Machine-learning estimates for materials that may not exist:

Calculations on O6SnSrTe (P-31c) with ML-r²SCAN yield a hole mass of 7.2 m_e.

Calculations on RaSr3Ga4Ag19 (R3) with ML-HSE yield a predicted band gap of 0.00 eV.

Calculations on an AlBeN4PZn(010) slab (P21/c) with ML-r²SCAN yield an ionization potential of 5.44 eV.

With ML-r²SCAN, we obtain for a film of La3Co on a-Al2O3 (remark: a learned potential made the glass) a unrelaxed work of separation of 2.88 J/m².

With ML-r²SCAN, we obtain for Co3P4Si2 (R3m) a resistivity at 300 K of 22.5 μΩ cm.

With ML-r²SCAN+U+rVV10, we obtain for Br4Ga2I4Mn (C2/m) a mean electron effective mass of 0.85 electron masses.

With ML-r²SCAN, we obtain for a dilute As impurity in fcc zinc metal a heat of solution from its element of 0.72 eV.

Calculations on the GaAsSb (Sb content 75%)–InAlP (In content 87.5%) heterointerface on a (001) InAs substrate with ML-HSE06+SOC (remark: this method failed a lab check) yield a hole barrier from the first layer into the second of 0.79 eV.

With ML-r²SCAN, we obtain for a film of crystalline Ir3Sr on a-HfO2 (remark: a learned potential made the glass) a unrelaxed work of separation of 2.80 J/m².

With ML-r²SCAN, we obtain for TmScZn2Ag2Ru (F-43m) a bulk modulus of 110 GPa.

Calculations on an O-for-F substitution (O_F) in F6RhSc (R-3) with ML-r²SCAN with HSE06 band edges (remark: further charges may be stable) yield a transition level above valence band (0/-1) of 2.87 eV.

Calculations on HfN on 3C-SiC(100) with ML-r²SCAN with HSE06 band edges (remark: this method failed a lab check) yield an electron barrier of 0.39 eV.

Calculations on amorphous Zn44Si37Ba14Sn5 oxide with ML-r²SCAN+rVV10 (remark: a learned potential made the glass) yield a density of 4.31 g/cm³.

Calculations on C4Th3Y (R-3m) with ML-r²SCAN yield a formation energy of -0.35 eV per atom.

With ML-r²SCAN, we obtain for a K2S4Si(-111) slab (P-1) (from the bulk band edges) an ionization potential of 4.81 eV.

With ML-r²SCAN, we obtain for a CoSi3Th(001) slab (I4mm) a surface energy of 1.65 J/m².